Estimates, from a fitted model

For each compound: ML-estimated electron affinity [electronvolts]; ML-estimated high-frequency dielectric constant; ML-estimated bulk modulus B [GPa]
Mn$_{0.89}$Bi$_{0.11}$O, 2.2, 5.3, 130
H$_5$CInN$_2$I$_3$, 3.6, 3.75, 11
Cs2BaNa4Cu2Sb4, 1.6, 7.9, 22
potassium auride, 2.0, 7.3, 20
Zn$_{1.47}$Sn$_{0.53}$N$_2$, 4.3, 6.4, 150
CH$_6$NSiCl$_3$ (Pm$\bar{3}$m), 2.0, 2.53, 9
Sm$_6$Zn$_{10}$Te$_{17}$Se$_2$, 4.1, 9.5, 41
Ba2TiCI3N2, 3.1, 5.3, 27
Hf$_2$CN$_4$, 2.6, 5.7, 170
NaBr$_{0.9}$Cl$_{0.1}$ (Fm$\bar{3}$m), 0.9, 2.59, 21
Mn$_4$H$_3$PbS$_2$N$_3$ (Pbca), 2.8, 6.6, 50
GeH$_6$CBr$_3$O$_3$ (P2$_1$/c), 3.0, 2.85, 11
Al$_{0.8}$SbB$_{0.2}$ (F$\bar{4}$3m), 4.1, 11.2, 64
GaBi2Te2BrF4, 4.0, 6.0, 36
AgSbP2Se6, 4.2, 9.5, 29
RbPtCl$_3$, 4.1, 3.44, 17
Cs$_{0.25}$Rb$_{0.75}$F (Fm$\bar{3}$m), -0.68, 2.04, 27
CsK$_2$P, 0.9, 6.1, 18
Ag$_{1.78}$Se$_{0.9}$S$_{0.1}$, 4.3, 9.9, 60
In$_{0.973}$Te$_{0.7}$O$_{0.3}$, 4.2, 13.1, 34
Pt$_{0.96}$Ni$_{0.04}$Se$_{1.95}$, 4.5, 18.8, 51
Zn$_{1.06}$Sn$_{0.94}$N$_2$, 4.6, 6.3, 140
selenium(IV) fluoride, 3.7, 2.45, 11